{"compound": "MgNi₂S₄", "space_group": "No. 58", "method": "ML-r2SCAN meta-GGA", "Fröhlich electron-phonon coupling parameter for holes": 0.5}
{"compound": "Mg2SnO4", "space_group": "Imma", "method": "ML-r²SCAN+U", "Fröhlich electron-phonon coupling parameter for holes": 4}
{"compound": "Cs3TlAu6S5", "space_group": "P31m", "method": "ML-r²SCAN+rVV10 and r²SCAN", "Fröhlich electron-phonon coupling parameter for holes": 4}
{"compound": "Mg₂Zn₄FeBi₄Se₁₃", "space_group": "No. 111", "method": "ML-r²SCAN+rVV10 and r²SCAN", "Fröhlich electron-phonon coupling parameter for holes": 2.4}
{"compound": "Ba2YBiO6", "space_group": "C2/m", "method": "ML-r2SCAN meta-GGA", "Fröhlich electron-phonon coupling parameter for holes": 5}
{"compound": "Bi4P2S3", "space_group": "P-3m1", "method": "ML-r²SCAN+rVV10 and r²SCAN", "Fröhlich electron-phonon coupling parameter for holes": 0.8}
{"compound": "B₂TeS₅", "space_group": "No. 176", "method": "ML-r2SCAN meta-GGA", "Fröhlich electron-phonon coupling parameter for holes": 1.3}
{"compound": "BaSnMn₂O₆", "space_group": "No. 63", "method": "ML-r2SCAN meta-GGA", "Fröhlich electron-phonon coupling parameter for holes": 4}